{"compound": "C2H8Ag2ClN5Se3S2", "space_group": "P-1", "method": "ML-r²SCAN+rVV10", "hole mass [m_e]": 3.3}
{"compound": "P3Rh3Pb2O16", "space_group": "Aem2", "system": "(010) surface, from the bulk band edges", "method": "ML-HSE06 hybrid DFT", "ionization energy [eV]": 7.46}